{"compound": "Se0.9Ni0.1 glass", "method": "ML-r²SCAN with HSE06's shift", "remark": "a learned potential made the glass; this method failed a lab check", "estimated Tauc bandgap E_g [eV]": 1.40}
{"compound": "RuAl(110) contact to ML GaS", "method": "ML-r²SCAN+rVV10 with HSE06 band edges", "remark": "this method failed a lab check", "Schottky barrier Φ_n [eV]": 0.89}
{"compound": "chalcopyrite Ga0.5Al0.5N", "system": "Mn incorporated on the Ga sublattice (Mn_{Ga})", "method": "ML-r²SCAN with HSE06 band edges", "remark": "further charges may be stable", "(0/−1) CTL above the VBM [eV]": 2.34}
{"compound": "orthorhombic Nb2B3(010)/tetragonal ZnSnSb2(110) Schottky contact", "method": "ML-r²SCAN+rVV10 with HSE06 band edges", "remark": "this method failed a lab check", "Schottky barrier Φ_n [eV]": 0.36}
{"compound": "YHg4Ge2", "space_group": "R-3m", "method": "ML-r2SCAN", "formation energy per atom [eV atom⁻¹]": -0.15}
{"compound": "Rh2TaGa(110)", "space_group": "P4/ncc", "method": "ML-r2SCAN", "WF [eV]": 4.54}
{"compound": "TaTiCSe2", "space_group": "P3m1", "method": "ML-r²SCAN+rVV10", "shear modulus [GPa]": 45.0}
{"compound": "Ca3LaN3(031)", "space_group": "P21/c", "system": "from the bulk band edges", "method": "ML-r2SCAN", "IP [eV]": 2.42}
{"compound": "Fd-3m TiW(100) [bcc (100)] on P63mc CdS(10-10)", "method": "ML-r²SCAN+rVV10", "remark": "this method failed a lab check", "ideal work of separation (W_sep) [J m⁻²]": 2.27}
{"compound": "Ba2Mg4GeO8(101)", "space_group": "Pnma", "method": "ML-r2SCAN", "IP [eV]": 4.25}
{"compound": "Al0.51Si0.33La0.16O1.665 glass", "method": "an ML model of a learned potential", "volumetric mass density [g/cm3]": 3.31}
{"compound": "Sn(101) contact to ML PbI2", "method": "ML-r²SCAN+rVV10 with HSE06 band edges", "remark": "this method failed a lab check", "Schottky barrier Φ_n [eV]": -0.08}
{"compound": "CaZr0.75Ti0.25O3/PbHfO3 on a (001) Sr0.5Pb0.5TiO3 substrate", "method": "an ML model of a dielectric-dependent hybrid + SOC", "remark": "this method failed a lab check", "barrier height for holes going from the first layer to the second layer [eV]": -1.11}
{"compound": "wurtzite-type BeO(10−10) covered by Ce(111)", "method": "ML-r²SCAN+rVV10", "remark": "this method failed a lab check", "separation work [J m⁻²]": 0.97}
{"compound": "C-type Tm2O3", "system": "O self-interstitial (O_{i})", "method": "ML-HSE06", "remark": "further charges may be stable; 4f levels left out", "(+1/0) CTL above the VBM [eV]": 0.64}
{"compound": "CsF", "space_group": "Pm-3m", "method": "ML-r2SCAN", "bulk modulus B [GPa]": 31.2}
{"compound": "tetragonal Mo2N(101)/tetragonal LaCuOS(001) Schottky contact", "method": "ML-r²SCAN+rVV10 with HSE06 band edges", "remark": "this method failed a lab check", "Schottky barrier Φ_n [eV]": 1.47}
{"compound": "Ag3Se78Te19 glass", "method": "ML-r²SCAN+rVV10", "remark": "a learned potential made the glass", "formation energy [eV atom⁻¹]": 0.11}
{"compound": "Sc2Ni2Pb", "space_group": "Cmmm", "method": "ML-r2SCAN", "shear modulus [GPa]": 35.6}
{"compound": "BaNd18Te21", "space_group": "P-62m", "method": "ML-r²SCAN+rVV10", "remark": "4f levels left out", "estimated band gap [eV]": 0.00}
{"compound": "antifluorite-type Li2O(110) covered by Nb(110)", "method": "ML-r²SCAN+rVV10 with HSE06 band edges", "Schottky barrier Φ_n [eV]": 2.59}
{"compound": "La2Ir2Be", "space_group": "C2/c", "method": "ML-r2SCAN", "estimated band gap [eV]": 0.00}
{"compound": "Ge18H14O2Se2", "space_group": "P-1", "method": "ML-r²SCAN+rVV10", "electron effective mass [m0]": 0.49}
{"compound": "BaBiSbO6", "space_group": "P-31c", "system": "Sn on Bi's site", "method": "ML-HSE06", "remark": "further charges may be stable", "(0/−1) CTL above the VBM [eV]": 1.27}